# Output of a DFT surrogate (not simulated directly)

non-crystalline Ga7As13Te80 by ML-r²SCAN+rVV10 (remark: a learned potential made the glass) => density 5.5 g/cm³
amorphous P38B32Ca21Na9 oxide by ML-r²SCAN+rVV10 (remark: a learned potential made the glass) => density 2.6 g/cm³
non-crystalline 48.4Bi2O3·38.7SiO2·12.9B2O3 by ML-r²SCAN+rVV10 (remark: a learned potential made the glass) => density 6.7 g/cm³
non-crystalline 84TeO2·16SrO by ML-r²SCAN+rVV10 (remark: a learned potential made the glass) => density 5.4 g/cm³
non-crystalline 87.6HfO2·12.4Sc2O3 by ML-r²SCAN+rVV10 (remark: a learned potential made the glass) => density 8.4 g/cm³
non-crystalline La0.48Zr0.36Hf0.16O1.509N0.168 by ML-r²SCAN+rVV10 (remark: a learned potential made the glass) => density 6.4 g/cm³
amorphous S46P25Zr19Ga10 oxide by ML-r²SCAN+rVV10 (remark: a learned potential made the glass) => density 3.3 g/cm³
non-crystalline 28.2Al2O3·32.1MgO·23.1HfO2·16.7SiO2 by ML-r²SCAN+rVV10 (remark: a learned potential made the glass) => density 4.5 g/cm³
amorphous Nb91Si9 oxide by ML-r²SCAN+rVV10 (remark: a learned potential made the glass) => density 3.9 g/cm³
amorphous La52Al30Nb18 oxide by ML-r²SCAN+rVV10 (remark: a learned potential made the glass) => density 5.3 g/cm³
non-crystalline Ga38Te21Se41 by ML-r²SCAN+rVV10 (remark: a learned potential made the glass) => density 5.0 g/cm³
non-crystalline 50ZrO2·50SrO by ML-r²SCAN+rVV10 (remark: a learned potential made the glass) => density 4.8 g/cm³